Estimated by a model fitted to DFT

crystal & functional & remark & W$_{sep}$ [J/m²] \\
\hline
film of MgF$_2$ (110) (P4$_2$/mnm) on HfPdSn (100) (F$\bar{4}$3m) & ML-predicted r2SCAN+rVV10 & - & 0.81 \\
P6/mmm TaB2(0001) on F-43m CdS(111)A & ML-predicted r2SCAN+rVV10 & this method failed a lab check: work of separation & 2.44 \\
Pm-3n Mo3Ga(110) on P6/mmm AlB2(10-11) & ML-predicted r2SCAN+rVV10 & - & 4.3 \\
film of La$_2$SiO$_5$ (010) (P2$_1$/c) on KO (010) (Cmce) & ML-predicted r2SCAN+rVV10 & - & 0.8 \\
P6/mmm ZrB2(11-20) on Fm-3m Au(110) & ML-predicted r2SCAN+rVV10 & - & 3.05 \\
P6/mmm MgB2(10-11) on P6/mmm YCu5(11-21) & ML-predicted r2SCAN+rVV10 & - & 2.77 \\
film of AlAs (110) (F$\bar{4}$3m) on BaZrN$_2$ (001) (P4/nmm) & ML-predicted r2SCAN+rVV10 & - & 0.66 \\
film of CaAg (001) (Cmcm) on Ir$_2$Si (100) (Pnma) & ML-predicted r2SCAN+rVV10 & - & 2.95 \\
film of Pt (111) (Fm$\bar{3}$m) on InP (100) (F$\bar{4}$3m) & ML-predicted r2SCAN+rVV10 & this method failed a lab check: work of separation & 3.42 \\
Fd-3m LuRh2(110) on P-4m2 InGaAs2(100) [zincblende (110)] & ML-predicted r2SCAN+rVV10 & this method failed a lab check: work of separation & 2.67 \\
film of TaRu (101) (P4/mmm) on V$_5$Si$_3$ (100) (I4/mcm) & ML-predicted r2SCAN+rVV10 & - & 4.68 \\
film of FeNi (001) (P4/mmm) on Rb$_2$Se (110) (Fm$\bar{3}$m) & ML-predicted r2SCAN+rVV10 & this method failed a lab check: work of separation & 0.82 \\